ML-r2SCAN+U predicts that Mg₂Ni(SeO₃)₂Cl₂ in P2₁/c, no. 14 has a distance to the next conduction band of its spin of 0.00 eV.
ML-r2SCAN+U predicts that MnFe₃(AsO₄)₄ in Pmn2₁, no. 31 has a distance to the next conduction band of its spin of 0.04 eV.
ML-r2SCAN+U predicts that CaSc₂MoO₆ in C2/c, no. 15 has a distance to the next conduction band of its spin of 0.11 eV.
ML-r2SCAN meta-GGA predicts that Y₄CrOS₆ in Pmn2₁, no. 31 has a distance to the next conduction band of its spin of 0.02 eV.
ML-r2SCAN meta-GGA predicts that Cu₃S₂O₉ in Pnma, no. 62 has a distance to the next conduction band of its spin of 0.00 eV.
ML-r2SCAN+U gives NiIrF₆ in R3̄, no. 148 a distance to the next conduction band of its spin of 2.44 eV.
ML-r2SCAN+U gives Ca₄ZnCo₃Si₈Te₂₄ in P1̄, no. 2 a distance to the next conduction band of its spin of 0.15 eV.
ML-r2SCAN meta-GGA predicts that Na₂FeClO₆ in P2₁/c, no. 14 has a distance to the next conduction band of its spin of 0.02 eV.
ML-r2SCAN+U gives KRbMnF8 in P21/c a distance to the next conduction band of its spin of 0.00 eV.
ML-r2SCAN meta-GGA gives Sb₄FeS₇ in C2/m, no. 12 a distance to the next conduction band of its spin of 0.12 eV.
ML-r2SCAN+U predicts that Na₂V(SnO₄)F₃ in P1̄, no. 2 has a distance to the next conduction band of its spin of 0.05 eV.
ML-r2SCAN+U gives CoGaF₅ in Immm, no. 71 a distance to the next conduction band of its spin of 0.51 eV.
ML-r2SCAN meta-GGA predicts that CsUNpO₆ in Imma, no. 74 has a distance to the next conduction band of its spin of 0.02 eV.
ML-r2SCAN+rVV10 gives NaRuCl₆ in Pa3̄, no. 205 a distance to the next conduction band of its spin of 0.01 eV.
ML-r2SCAN+U predicts that K2Fe2O(PO4)2 in P-1 has a distance to the next conduction band of its spin of 0.02 eV.
ML-r2SCAN+U gives KCoF₄ in Cmcm, no. 63 a distance to the next conduction band of its spin of 0.02 eV.
ML-r2SCAN+rVV10 predicts that C₁₄H₂₀CuN₄O₁₂Mg in P1̄, no. 2 has a distance to the next conduction band of its spin of 0.28 eV.
ML-r2SCAN meta-GGA predicts that Cu3Ca3Te2O12 in I213 has a distance to the next conduction band of its spin of 0.01 eV.
ML-r2SCAN+rVV10 gives ZnSr₂MnSe₄ in Cmcm, no. 63 a distance to the next conduction band of its spin of 0.11 eV.
ML-r2SCAN+U+rVV10 predicts that Tl₃Ga₂NiIrCl₁₃ in P1, no. 1 has a distance to the next conduction band of its spin of 1.16 eV.
ML-r2SCAN meta-GGA gives Rb₂SrPu₃O₁₂ in P1̄, no. 2 a distance to the next conduction band of its spin of 0.07 eV.
ML-r2SCAN+U+rVV10 gives MnPtI₆ in P3̄1m, no. 162 a distance to the next conduction band of its spin of 0.02 eV.
ML-r2SCAN+U gives SrMnNiF₆ in I4̄, no. 82 a distance to the next conduction band of its spin of 0.06 eV.
ML-r2SCAN+rVV10 predicts that La₃Ce₂Nd₃Te₁₂ in P1̄, no. 2 has a distance to the next conduction band of its spin of 0.09 eV.
ML-r2SCAN+U gives Ba₃Sr₅Mo₈O₂₄ in P222, no. 16 a distance to the next conduction band of its spin of 0.02 eV.
ML-r2SCAN+U gives MnMgF4 in P-1 a distance to the next conduction band of its spin of 1.58 eV.
ML-r2SCAN+rVV10 predicts that CaMgV₂O₄ in R3̄m, no. 166 has a distance to the next conduction band of its spin of 0.16 eV.
ML-r2SCAN+U predicts that Ra₂CaMn₂F₁₄ in C2/c, no. 15 has a distance to the next conduction band of its spin of 0.01 eV.
ML-r2SCAN+U+rVV10 predicts that SiMn₂O₆ in Cmce, no. 64 has a distance to the next conduction band of its spin of 0.10 eV.
ML-r2SCAN+U+rVV10 gives K₅Rb₂CrMoCl₁₄ in P1̄, no. 2 a distance to the next conduction band of its spin of 0.15 eV.
ML-r2SCAN meta-GGA gives Li3SrMnN3 in R-3 a distance to the next conduction band of its spin of 0.02 eV.
ML-r2SCAN meta-GGA predicts that LiNi₂F₅ in Cmcm, no. 63 has a distance to the next conduction band of its spin of 0.01 eV.